Surrogate-model predictions

Calculations on the vacancy–Mg complex (VZr–MgZr) in monoclinic HfZrO4 (space group Pc) (an ordered alloy) with surrogate HSE06 (remark: shallow levels aren't counted) yield a transition level ε(1−/2−) measured from the VBM of 1.53 eV. Calculations on the N–Zn complex (N_i–Zn_In) in ZB InP with ML-predicted HSE06 yield a pair binding energy for neutral defects (energy cost of separating the pair) of 1.33 eV. With estimated HSE06, we obtain for Mn on Ga's site next to W on Ga's site in wurtzite GaN (space group P63mc) a pair binding energy for Mn_Ga^0 + W_Ga^3+ ⇌ (Mn_Ga–W_Ga)^3+ (energy cost of separating the pair) of 0.25 eV. Calculations on Mo on Si's site next to P on Si's site in 4H-SiC (space group P63mc) with ML-predicted HSE06 yield a pair binding energy for Mo_Si^0 + P_Si^1+ ⇌ (Mo_Si–P_Si)^1+ (energy cost of separating the pair) of 0.15 eV. Calculations on the La–F complex (LaBe–FO) in wurtzite BeO with ML-HSE06 (remark: shallow levels aren't counted) yield a transition level ε(2−/3−) measured from the VBM of 9.43 eV. With ML-r2SCAN, we obtain for vanadium migration by the interstitial mechanism in HfO2 (space group P21/c) (monoclinic, charge +2) a migration barrier of 2.99 eV. Calculations on the H–Cl complex (H_i–Cl_Ge) in diamond-cubic Ge with surrogate HSE06 yield a pair binding energy for Fermi level at the conduction band minimum (energy cost of separating the pair) of 1.67 eV. Calculations on the H–Be complex (H_i–Be_Si) in sinoite (Si2N2O) with ML-predicted HSE06 yield a pair binding energy for Fermi level at the conduction band minimum (energy cost of separating the pair) of -1.11 eV. Calculations on the B–Ag complex (BSi–AgSi) in α-quartz SiO2 with ML-HSE06 yield a pair binding energy for neutral defects (energy cost of separating the pair) of 1.63 eV. Calculations on the Y–In complex (YAl–InAl) in wurtzite AlN with estimated HSE06 yield a pair binding energy for In_Al^0 + Y_Al^0 ⇌ (In_Al–Y_Al)^0 (energy cost of separating the pair) of -0.09 eV. With ML-predicted HSE06, we obtain for Mg on In's site next to interstitial O in bixbyite In2O3 (space group Ia-3) a pair binding energy for Fermi level in the middle of the gap (energy cost of separating the pair) of 0.86 eV. With ML-HSE06, we obtain for F on O's site next to In on Ge's site in alpha-quartz GeO2 (space group P3121) a pair binding energy for F_O^1+ + In_Ge^1- ⇌ (F_O–In_Ge)^0 (energy cost of separating the pair) of 1.63 eV. With surrogate HSE06, we obtain for Pt interstitial migration in cubic MgO (space group Fm-3m) (rock-salt, +2 charge state) a migration barrier of 1.31 eV. Calculations on the Sn–Mg complex (SnSc–MgSc) in C-type Sc2O3 with estimated HSE06 (remark: shallow levels aren't counted) yield a transition level ε(1+/0) measured from the VBM of 0.51 eV. With surrogate HSE06, we obtain for the Fe–In complex (Fe_i–In_C) in diamond (C) a pair binding energy for Fermi level in the middle of the gap (energy cost of separating the pair) of 1.86 eV. With ML-r2SCAN, we obtain for Be interstitial migration in cubic BN (space group F-43m) (zinc-blende, +2 charge state) a migration barrier of 1.69 eV. Calculations on the N–Li complex (NAs–LiGa) in zinc-blende GaAs (space group F-43m) with estimated HSE06 yield a pair binding energy for neutral defects (energy cost of separating the pair) of 0.67 eV. With surrogate HSE06, we obtain for the Zn–Sc complex (ZnZr–ScZr) in baddeleyite (ZrO2) (remark: shallow levels aren't counted) a transition level ε(1+/0) measured from the VBM of 0.47 eV. Calculations on P interstitial migration in hexagonal WSe2 (space group P63/mmc) (bulk 2H, -1 charge state) with ML-r2SCAN yield a migration barrier of 1.19 eV. With estimated HSE06, we obtain for the vacancy–Cu complex (VGa–CuGa) in monoclinic Ga2O3 (remark: shallow levels aren't counted) a transition level ε(2−/3−) measured from the VBM of 2.23 eV. Calculations on the Ta–Ta complex (TaSi–TaSi) in beta-Si3N4 with ML-estimated HSE06 (remark: shallow levels aren't counted) yield a transition level ε(1−/2−) measured from the VBM of 5.06 eV. Calculations on Al on La's site next to Ta on La's site in hexagonal La2O3 (space group P-3m1) with ML-predicted HSE06 yield a pair binding energy for Al_La^0 + Ta_La^0 ⇌ (Al_La–Ta_La)^0 (energy cost of separating the pair) of 0.33 eV. Calculations on Cu on Zn's site next to Se on O's site in wurtzite ZnO (space group P63mc) with ML-predicted HSE06 yield a pair binding energy for neutral defects (energy cost of separating the pair) of 0.39 eV. Calculations on the Ba–As complex (BaB–AsB) in cubic BAs with ML-estimated HSE06 yield a pair binding energy for As_B^2+ + Ba_B^0 ⇌ (As_B–Ba_B)^2+ (energy cost of separating the pair) of 0.41 eV. Calculations on Br interstitial migration in cubic Si (space group Fd-3m) (diamond-cubic, -1 charge state) with ML-estimated r2SCAN yield a migration barrier of 1.07 eV. With estimated HSE06, we obtain for the vacancy–Sc complex (VGa–ScGa) in zinc-blende GaP (space group F-43m) a pair binding energy for Sc_Ga^0 + Vac_Ga^1- ⇌ (Sc_Ga–Vac_Ga)^1- (energy cost of separating the pair) of 0.23 eV. Calculations on diffusion of Al-site Sr via Al vacancies in monoclinic Al2O3 (space group C2/m) (θ-phase, -4 charge state) with ML-r2SCAN yield a migration barrier of 2.97 eV. With ML-estimated HSE06, we obtain for the In–Be complex (InCe–BeCe) in ceria (CeO2) (space group Fm-3m) (remark: shallow levels aren't counted) a transition level ε(1+/0) measured from the VBM of 0.86 eV. With ML-predicted r2SCAN, we obtain for diffusion of Pt-site Co via Pt vacancies in cubic Pt (space group Fm-3m) (fcc) a migration barrier of 1.27 eV. With ML-predicted r2SCAN, we obtain for diffusion of O-site As via O vacancies in tetragonal TiO2 (space group P42/mnm) (rutile, +1 charge state) a migration barrier of 1.78 eV. With ML-r2SCAN, we obtain for diffusion of O-site P via O vacancies in tetragonal HfSiO4 (space group I41/amd) (zircon-type, +1 charge state) a migration barrier of 2.43 eV. Calculations on the Sc–Lu complex (ScGa–LuZn) in monoclinic InGaZnO4 (space group P2/m) (an ordered alloy) with ML-predicted HSE06 yield a pair binding energy for Lu_Zn^1+ + Sc_Ga^0 ⇌ (Lu_Zn–Sc_Ga)^1+ (energy cost of separating the pair) of 0.08 eV.